# Estimates from a network trained on simulations for known or invented materials

ML-r²SCAN+rVV10 predicts that BaNbNi (space group #139) has a magnetization M of 0.00 μB/atom.